Formula; Symmetry; System; Theory; Result
Ir₃Pt₅₇Ru₁₂B; Cm, #8; (0 0 1) face; ML-r2SCAN meta-GGA; adsorption energy of H2O by r2SCAN -0.82 eV
double perovskite Ca₂NaIO₆; -; (1 0 2̄) face; ML-RPBE; adsorption energy of O by RPBE 2.66 eV